Surrogate-model predictions

surrogate r2SCAN+rVV10 gives La(111) on a MgTiO3(0001) substrate (remark: this method failed a lab check: a work of adhesion's change between two substrates) a work of separation of 1.38 J/m².